Estimates for ideal, clean interfaces

Crystal & Functional & Remark & Work of separation W$_{sep}$ [J/m²] \\
\hline
cubic YbIn (110) grown on monoclinic ZnAs$_{2}$ (100) & ML-estimated r²SCAN+rVV10 & this method failed a lab check: work of separation & 1.3 \\
Ca (111) bonded to ZnO (10−10) & ML-estimated r²SCAN+rVV10 & this method failed a lab check: a work of adhesion's change between two substrates & 1.8 \\
cubic Y$_{2}$C$_{3}$ (110) grown on triclinic Te$_{3}$SeO$_{8}$ (001) & ML-estimated r²SCAN+rVV10 & this method failed a lab check: work of separation & 1.5 \\
Fm-3m Ag(110) on Fm-3m RbI(100) & ML-estimated r²SCAN+rVV10 & this method failed a lab check: work of separation & 0.4 \\
P4/nmm ZrSiS(001) on P4/nmm ThOS(001) & ML-estimated r²SCAN+rVV10 & this method failed a lab check: work of separation & 0.3 \\
cubic RuAl (110) grown on cubic Nb (110) & ML-estimated r²SCAN+rVV10 & - & 4.7 \\
cubic LaRu$_{2}$ (100) grown on orthorhombic Cu$_{3}$Ge (001) & ML-estimated r²SCAN+rVV10 & - & 2.8 \\
orthorhombic SrNbO$_{3}$ (100) grown on cubic Cu (110) & ML-estimated r²SCAN+rVV10 & - & 1.8 \\
Ce (001) bonded to Ti$_{2}$N (110) & ML-estimated r²SCAN+rVV10 & this method has passed no lab check, and failed one on pairs that react & 2.8 \\
F-43m ZnS(110) on Pm-3m RbHgF3(110) & ML-estimated r²SCAN+rVV10 & - & 1.1 \\
tetragonal Fe$_{2}$B (001) grown on orthorhombic ZrO$_{2}$ (110) & ML-estimated r²SCAN+rVV10 & this method failed a lab check: work of separation & 2 \\
orthorhombic MoP$_{2}$ (021) grown on rhombohedral SnSb$_{2}$Te$_{4}$ (0001) & ML-estimated r²SCAN+rVV10 & this method failed a lab check: work of separation & 0.6 \\